1. HfScPaAlBiO<sub>9</sub> (Pm, monoclinic): ML-r2SCAN m<sub>e</sub>* 14.7 m0
2. Ga<sub>3</sub>AsSe<sub>3</sub> (Cm, monoclinic): ML-r2SCAN+rVV10 m<sub>e</sub>* 0.140 m0
3. Ag<sub>2</sub>KAuO<sub>2</sub> (I222, orthorhombic): ML-r2SCAN+rVV10 m<sub>e</sub>* 0.87 m0
4. NaSrInF<sub>6</sub> (P-31c, trigonal): ML-r2SCAN m<sub>e</sub>* 0.65 m0
5. TlGd<sub>9</sub>O<sub>14</sub> (R3m, rhombohedral): ML-r2SCAN m<sub>e</sub>* 1.33 m0
6. K<sub>3</sub>CsOs<sub>2</sub>O<sub>8</sub> (P-3m1, trigonal): ML-r2SCAN m<sub>e</sub>* 10.2 m0
7. potassium gadolinium double molybdate (KGdMo<sub>2</sub>O<sub>8</sub>) (P4/mbm, tetragonal): ML-r2SCAN m<sub>e</sub>* 2.29 m0
8. BeGa2SiN4 (Cm): ML-HSE06 with spin-orbit coupling where it matters, over all directions m<sub>e</sub>* 0.33 m0
9. LiCd<sub>2</sub>InS<sub>4</sub> (I-42m, tetragonal): ML-r2SCAN m<sub>e</sub>* 0.234 m0
10. SrBCl4 (P21/c): ML-r2SCAN m<sub>e</sub>* 1.61 m0
11. CeLaO4Cl (P21/c): ML-r2SCAN+U m<sub>e</sub>* 37 m0
12. triclinic TiAg6RuF14 (P-1, no. 2): ML-r2SCAN m<sub>e</sub>* 21.3 m0